# Predictions of a model fitted to DFT

With ML-DFT (r2SCAN), we obtain for the (011̄2) surface plane of La₃Al₂PdN₂ [No. 164] a surface energy of 0.88 J/m².